# Predictions of a model fitted to DFT for materials that may not exist (not first-principles results)

We ran ML-HSE06 hybrid DFT on Sn(Si2H6)(HF)2F2·2H2O in P1 and found that its predicted band-gap energy is 5.62 eV. We ran ML-HSE06 hybrid DFT on ScSe2 in P4/mnc and found that its predicted band-gap energy is 0.00 eV. When C28H14F10O4 in P-1 is calculated with ML-HSE06 hybrid DFT, the predicted band-gap energy is 3.63 eV. We ran ML-HSE06 hybrid DFT on LiUSe2 in R-3m and found that its predicted band-gap energy is 0.42 eV. We ran ML-HSE06 hybrid DFT on Fr2La3GdNb2O12 in P-3m1 and found that its predicted band-gap energy is 4.46 eV. When Sc4TaNbN6 in P2 is calculated with ML-HSE06 hybrid DFT, the predicted band-gap energy is 0.00 eV. When CdZn6Si42P6 in C2/c is calculated with ML-HSE06 hybrid DFT, the predicted band-gap energy is 0.83 eV. When SbTe6As6P9 in P-31m is calculated with ML-HSE06 hybrid DFT, the predicted band-gap energy is 0.34 eV. We ran ML-HSE06 hybrid DFT on LiY7Zn7TiF40 in P1 and found that its predicted band-gap energy is 5.60 eV. We ran ML-HSE06 hybrid DFT on BaYPdTe3 in Cmcm and found that its predicted band-gap energy is 0.00 eV. When Hf12H17ClP4O in P-1 is calculated with ML-HSE06 hybrid DFT, the predicted band-gap energy is 0.00 eV. When Ni5GaSb in P4/mmm is calculated with ML-HSE06 hybrid DFT, the predicted band-gap energy is 0.00 eV. When La6SbSe2S3 in C2/m is calculated with ML-HSE06 hybrid DFT, the predicted band-gap energy is 0.00 eV. When SrZr4O8 in P-1 is calculated with ML-GW (G0W0 from r2SCAN), the predicted band-gap energy is 1.57 eV. When BeNbF8 in P-1 is calculated with ML-HSE06 hybrid DFT, the predicted band-gap energy is 4.87 eV. When Ga7AlP8 in F-43m is calculated with ML-HSE06 hybrid DFT, the predicted band-gap energy is 2.26 eV. When C12H26Cl4N2O2Si in P-1 is calculated with ML-HSE06 hybrid DFT, the predicted band-gap energy is 5.90 eV. When In2NbO3 in P1 is calculated with ML-HSE06 hybrid DFT, the predicted band-gap energy is 0.00 eV. When La2Sn2Se5 in P2_1/m is calculated with ML-HSE06 hybrid DFT, the predicted band-gap energy is 1.12 eV. When NaBi3O2(AsO4)2 in P1 is calculated with ML-HSE06 hybrid DFT, the predicted band-gap energy is 4.28 eV. We ran ML-HSE06 hybrid DFT on C18H10N2SSe in Pmn2_1 and found that its predicted band-gap energy is 2.66 eV. When SiBr2 in Pnma is calculated with ML-DD-r2SCANH with spin-orbit coupling, the predicted band-gap energy is 3.17 eV. When NaRhPdSn in P-6m2 is calculated with ML-HSE06 hybrid DFT, the predicted band-gap energy is 0.00 eV. When Bi2Te7Br8 in P-1 is calculated with ML-HSE06 hybrid DFT, the predicted band-gap energy is 1.49 eV.